amorphous Si49Sb36B15 oxide / ML-r2SCAN+rVV10 (remark: a learned potential made the glass) / material density: 3.5 g/cc
amorphous Hf94Te6 oxide / ML-r2SCAN+rVV10 (remark: a learned potential made the glass) / material density: 9.2 g/cc
amorphous B94W6 oxynitride with 54% N / ML-r2SCAN+rVV10 (remark: a learned potential made the glass) / material density: 2.7 g/cc
non-crystalline Hf<sub>0.74</sub>La<sub>0.17</sub>Al<sub>0.09</sub>O<sub>0.748</sub>N<sub>0.748</sub> / ML-r2SCAN+rVV10 (remark: a learned potential made the glass) / material density: 8.8 g/cc
non-crystalline 47.1Ta<sub>2</sub>O<sub>5</sub>–22.1GeO<sub>2</sub>–17.6ZnO–13.2BaO (mol%) / ML-r2SCAN+rVV10 (remark: a learned potential made the glass) / material density: 6.9 g/cc
a-Zr<sub>78</sub>B<sub>15</sub>Co<sub>7</sub> / ML-r²SCAN (remark: a learned potential made the glass) / material density: 6.5 g/cc
non-crystalline 38.7Ta<sub>2</sub>O<sub>5</sub>–42.3GeO<sub>2</sub>–7.3Lu<sub>2</sub>O<sub>3</sub>–11.7TiO<sub>2</sub> (mol%) / ML-r2SCAN+rVV10 (remark: a learned potential made the glass) / material density: 6.5 g/cc
non-crystalline 61Al<sub>2</sub>O<sub>3</sub>–39Bi<sub>2</sub>O<sub>3</sub> (mol%) / ML-r2SCAN+rVV10 (remark: a learned potential made the glass) / material density: 5.9 g/cc
non-crystalline 59.4TeO<sub>2</sub>–21.2Al<sub>2</sub>O<sub>3</sub>–19.4SiO<sub>2</sub> (mol%) / ML-r2SCAN+rVV10 (remark: a learned potential made the glass) / material density: 4.3 g/cc
non-crystalline Ge<sub>24</sub>Te<sub>56</sub>Se<sub>20</sub> / ML-r2SCAN+rVV10 (remark: a learned potential made the glass) / material density: 5.1 g/cc
non-crystalline 39.8GeO<sub>2</sub>–35.6SnO<sub>2</sub>–19.9WO<sub>3</sub>–4.7P<sub>2</sub>O<sub>5</sub> (mol%) / ML-r2SCAN+rVV10 (remark: a learned potential made the glass) / material density: 5.0 g/cc
non-crystalline Si<sub>21</sub>Ge<sub>4</sub>Te<sub>75</sub> / ML-r2SCAN+rVV10 (remark: a learned potential made the glass) / material density: 4.8 g/cc